Surrogate-model predictions

| Compound | Symmetry | System | Method | Remark | Result |
|---|---|---|---|---|---|
| θ-Al2O3 | C2/m | Li on Al's site next to interstitial F | estimated HSE | - | binding energy E_b (positive means attraction) for (Li_Al-F_i)^3- formed from Li_Al^2- + F_i^- -0.73 eV |
| zinc-blende CdTe | - | Hf_i diffusion, 4+ charge state | ML-r²SCAN | - | migration barrier 1.48 eV |
| wurtzite AlN | - | complex of a chlorine interstitial and sulfur incorporated on the nitrogen sublattice (Cl_i–S_N) | estimated HSE | - | binding energy E_b (positive means attraction) for n-type limit, E_F = E_c 0.54 eV |
| diamond-cubic Ge | Fd-3m | interstitial Cr next to interstitial Cu | surrogate HSE | shallow levels aren't counted | transition level ε(2+/+) measured from the VBM 0.31 eV |
| m-HfO2 | - | complex of a copper interstitial and a missing oxygen atom (Cu_i–v_O) | estimated HSE | - | binding energy E_b (positive means attraction) for (v_O-Cu_i)^3- formed from v_O^2- + Cu_i^- 1.47 eV |
| rock-salt TiN | - | nitrogen-vacancy-assisted migration of nitrogen-site tellurium | ML-predicted r²SCAN | - | migration barrier 4.03 eV |
| rhombohedral LaAlO3 | R-3c, no. 167 | complex of a missing aluminum atom and iron incorporated on the lanthanum sublattice (VAl–FeLa) | ML-predicted HSE | shallow levels aren't counted | donor ionization energy (+/0) 4.55 eV |
| α-quartz GeO2 | - | Mn_i diffusion, 1+ charge state | estimated HSE | - | migration barrier 0.28 eV |